Estimates, from a fitted model

Table 1. Selected properties of SiH8N4Br4. ML-estimated volume per atom: 14.12 Å³